Estimated by a model fitted to DFT

Migration of the vanadium interstitial in carborundum (P6_3mc) (4H, q=+3) was studied in ML-predicted HSE06, where its migration barrier equals 2.68 eV.
Within estimated HSE06, the Zr_Ga–Li_i pair in β-gallium sesquioxide is found to have a binding energy (positive if they attract) (Zr_Ga(+1) + Li_i(+1) → Zr_Ga–Li_i(+2)) of -0.39 eV.
Within ML-HSE06, the Ba_Zr–Y_Zr pair in m-zirconium(IV) oxide is found to have a binding energy (positive if they attract) (Ba_Zr(0) + Y_Zr(-1) → Ba_Zr–Y_Zr(-1)) of 0.31 eV.
Within estimated HSE06, the C_Si–F_Si pair in elemental silicon (remark: shallow levels aren't counted) is found to have a transition level below conduction band (+1/0) of 0.48 eV.
Within ML-estimated HSE06, the P_O–Sr_Zr pair in ordered Hf0.5Zr0.5O2 (Pc) (an ordered alloy) is found to have a binding energy (positive if they attract) (P_O(+5) + Sr_Zr(-2) → P_O–Sr_Zr(+3)) of 2.42 eV.
The Al_Hf–Cu_i pair in monoclinic hafnium(IV) oxide (P2_1/c) was studied in estimated HSE06, where its binding energy (positive if they attract) (Fermi level at mid-gap) equals 1.09 eV.
Interstitial C next to interstitial H in alpha-Al2O3 (R-3c) was studied in estimated HSE06 (remark: shallow levels aren't counted), where its transition level above valence band (+3/+2) equals 2.09 eV.
In on Ga's site next to interstitial Cu in zinc-blende GaP (F-43m) was studied in ML-predicted HSE06 (remark: shallow levels aren't counted), where its transition level below conduction band (+1/-1) equals 0.31 eV.
Within ML-estimated HSE06, Ag on Ga's site next to interstitial H in wurtzite GaN (P63mc) (remark: shallow levels aren't counted) is found to have a transition level above valence band (+1/0) of 0.28 eV.